These calculated values have been blurred a little, so none is exact

Q: What does approximate HSE06 give for Zn_Al-Si_Al in sapphire (alumina)?
A: The ε(+/2+) − Ev is 0.5 eV.

Q: What does approximate HSE06 give for Na on Ca's site next to a vacancy of Ca in CaF2 (space group Fm-3m) (remark: the host may rearrange around Na_Ca–v_Ca(-1); the host may rearrange around v_Ca(0))?
A: The binding energy of the complex (Na_Ca′ + V_Ca^{×} -> (Na_Ca–V_Ca)′, > 0 is attractive) is 0.8 eV.

Q: What does approximate HSE06 give for Li_i-V_Si in quartz (silica) (space group P3_221) (remark: the host may rearrange around v_Si–Li_i(-1))?
A: The Ec − ε(2−/−) is 3.43 eV.

Q: What does approximate HSE06 give for Sn_C-As_C in diamond (carbon) (remark: As_C–Sn_C(+1) may not be converged)?
A: The binding energy of the complex (EF at the VBM, > 0 is attractive) is -2.54 eV.

Q: What does approximate r2SCAN give for As_i diffusion in rutile germanium dioxide (space group P4_2/mnm) (q=+3)?
A: The migration energy barrier along the [0 1 0] direction is 2.25 eV.

Q: What does approximate HSE06 give for V_O-V_O in rutile tin dioxide (space group P4_2/mnm)?
A: The binding energy of the complex (EF at midgap, > 0 is attractive) is -0.41 eV.

Q: What does approximate r2SCAN give for Br_i diffusion in wurtzite aluminum nitride (space group P6_3mc) (q=-1) (remark: r2SCAN's barrier changed by +0.30 eV from the smaller supercell to the larger, so it may not be converged in the cell's size)?
A: The ΔEm for migration in the (0 0 1) plane is 1.19 eV.

Q: What does approximate HSE06 give for B on Ga's site next to C on N's site in wurtzite GaN (space group P63mc) (remark: B_Ga–C_N(+4) has rearranged away from the named sites; the host may rearrange around C_N(+3))?
A: The binding energy of the complex (B_Ga^{•} + C_N^{•••} -> (B_Ga–C_N)^{••••}, > 0 is attractive) is 2.04 eV.

Task: estimate the approximate HSE06 result for H_i-W_Hf in ordered Hf0.5Zr0.5O2 (space group Pc) (alloy with ordered site occupancy) (remark: some electrons of W_Hf–H_i(-5) may be the host's own; W_Hf–H_i(-5) may not be converged; the host may rearrange around W_Hf–H_i(-5); some electrons of W_Hf(-4) may be the host's own).
Answer: binding energy of the complex (W_Hf′′′′ + H_i′ -> (W_Hf–H_i)′′′′′, > 0 is attractive) -0.03 eV

Q: What does approximate HSE06 give for Nb_W-C_S in 2H-tungsten disulfide (space group P6_3/mmc)?
A: The binding energy of the complex (EF at the CBM, > 0 is attractive) is -0.71 eV.

Q: What does approximate HSE06 give for an Al_Ti center in anatase (titanium dioxide) (remark: the host may rearrange around Al_Ti(+1))?
A: The Ec − ε(0/+) is 3.07 eV.

Q: What does approximate HSE06 give for V_In-Sn_In in InGaZnO4 (IGZO) (space group P2/m) (alloy with ordered site occupancy) (remark: Sn_In–v_In(+2) can rearrange into a lower defect; the host may rearrange around Sn_In–v_In(+2); a lower state of Sn_In–v_In(+2) may be missing; the host may rearrange around Sn_In–v_In(+1))?
A: The ε(+/2+) − Ev is -0.01 eV.

Task: estimate the approximate HSE06 result for S on O's site next to a vacancy of Ga in beta-Ga2O3 (space group C2/m) (remark: S_O–v_Ga(+3) can rearrange into a lower defect; S_O–v_Ga can rearrange into a lower defect; v_Ga(+1) can rearrange into a lower defect; the host may rearrange around v_Ga(+1); v_Ga can rearrange into a lower defect).
Answer: binding energy of the complex (S_O^{••} + V_Ga^{•} -> (S_O–V_Ga)^{•••}, > 0 is attractive) 6.79 eV

Q: What does approximate HSE06 give for Y_Hf-W_Hf in monoclinic hafnium oxide (space group P2_1/c)?
A: The binding energy of the complex (W_Hf^{••} + Y_Hf′ -> (W_Hf–Y_Hf)^{•}, > 0 is attractive) is 0.4 eV.

Task: estimate the approximate HSE06 result for Sn_In-O_P in zinc-blende indium phosphide (space group F-43m).
Answer: ε(0/2+) − Ev 0.66 eV

Q: What does approximate r2SCAN give for Mn migration by the interstitial mechanism in GaP (space group F-43m) (zinc-blende, charge +2, unpaired electrons: 5)?
A: The energy barrier for three-dimensional migration is 0.62 eV.

Q: What does approximate HSE06 give for Si_As-Ga_As in zinc-blende gallium arsenide?
A: The binding energy of the complex (neutral defects, > 0 is attractive) is 0.78 eV.

Task: estimate the approximate r2SCAN result for Pd_i diffusion in garnet YAG (space group Ia-3d) (q=+2).
Answer: energy barrier for three-dimensional migration 0.88 eV

Q: What does approximate HSE06 give for F on O's site next to Ti on Zr's site in monoclinic ZrO2 (space group P21/c)?
A: The binding energy of the complex (EF at midgap, > 0 is attractive) is 0 eV.

Q: What does approximate HSE06 give for N on S's site next to Ta on Mo's site in 2H-MoS2 (space group P63/mmc)?
A: The Ec − ε(−/0) is 0.94 eV.

Task: estimate the approximate HSE06 result for V_S-Na_Zn in zinc-blende ZnS.
Answer: ε(−/+) − Ev 1.79 eV

Task: estimate the approximate HSE06 result for H_i-Si_Ge in germanium-I.
Answer: binding energy of the complex (Si_Ge^{×} + H_i′ -> (Si_Ge–H_i)′, > 0 is attractive) 0.04 eV

Q: What does approximate HSE06 give for V_N-C_B in h-boron nitride (remark: C_B–v_N can rearrange into a lower defect)?
A: The binding energy of the complex (C_B^{×} + V_N^{×} -> (C_B–V_N)^{×}, > 0 is attractive) is 1.98 eV.

Task: estimate the approximate HSE06 result for V_O-V_O in cubic yttrium oxide (space group Ia-3).
Answer: ε(0/+) − Ev 4.62 eV